These calculated values have been blurred a little, so none is exact

Q: What does approximate HSE give for Be on Si's site next to S on C's site in 4H-SiC (space group P63mc)?
A: The binding energy (positive if they attract) (Be_Si(-1) + S_C(+2) → Be_Si–S_C(+1)) is 2.5 eV.

Q: What does approximate HSE give for the (Sn_In + Oᵢ) complex in cubic indium(III) oxide?
A: The binding energy (positive if they attract) (Sn_In(+1) + O_i(+1) → Sn_In–O_i(+2)) is -0.51 eV.

Q: What does approximate r²SCAN give for Pt interstitial migration in α-quartz silica (charge state +2)?
A: The migration barrier (along [0 0 1]) is 0.97 eV.

Q: What does approximate HSE give for La on Zr's site next to Sc on Hf's site in HfZrO4 (space group Pc) (an ordered alloy)?
A: The binding energy (positive if they attract) (between neutral defects) is 0.74 eV.